Surrogate-model predictions

With ML-predicted HSE06, we obtain for a complex of As replacing an O atom and a V_O vacancy in monoclinic HfO2 (remark: shallow levels aren't counted) a ε(-1/-2) − E_V of 5.49 eV.
Calculations on a complex of Ge substituting for Zr and Mg substituting for Hf in HfZrO4 [Pc] (an ordered alloy) with estimated HSE06 (remark: shallow levels aren't counted) yield a location of ε(0/-2) above the valence band edge of 1.3 eV.
Calculations on the first-neighbour pair formed by Pd occupying one Si site and the Bi-on-Si substitution in silicon with ML-predicted HSE06 yield a neutral binding energy of 0.82 eV.
With ML-hybrid DFT (HSE06), we obtain for interstitial vanadium neighboring Al-site In in α-alumina (remark: shallow levels aren't counted) a (1-/0) thermodynamic transition level above the valence band edge of 6.76 eV.
Calculations on the nearest-neighbour pair of Ba substituting for Zr and In on the Zr sublattice in monoclinic ZrO2 [P21/c] with surrogate HSE06 yield a binding energy of the complex formed via Ba_Zr(0) + In_Zr(-1) → Ba_Zr–In_Zr(-1) of 0.82 eV.
Calculations on Mg occupying one Ga site with the Mn interstitial as its nearest neighbour in zinc-blende GaAs with ML-HSE06 yield a binding energy with the Fermi level at the valence band's top of 0.87 eV.
With surrogate HSE06, we obtain for the +3 state of the Lu interstitial in BN [P63/mmc] (hexagonal) a diffusion barrier of 0.74 eV.
Calculations on an empty C lattice site and the F interstitial side by side in 4H-SiC with surrogate HSE06 yield an association energy for v_C(+1) + F_i(+1) → v_C–F_i(+2) of 3.11 eV.
Calculations on interstitial vanadium diffusion in indium monophosphide (net charge +5) with ML-estimated HSE06 yield a migration barrier of 2.33 eV.
With ML-r2SCAN, we obtain for Sn migration by the vacancy mechanism in CaF2 [Fm-3m] (fluorite-type, on Ca's site, paired with a vacancy of Ca, charge 0) a migration barrier of 2.51 eV.
With ML-HSE06, we obtain for an extra, interstitial Li atom beside a F interstitial in α-Ge a binding energy (Fermi level at the conduction band's bottom) of 0.55 eV.
Calculations on an extra Cr atom between lattice sites with N occupying one Ge site as its nearest neighbour in zinc-blende SiGe [F-43m] (an ordered alloy) with surrogate HSE06 (remark: shallow levels aren't counted) yield an energy of the 0/-1 transition above the valence band top of 1.06 eV.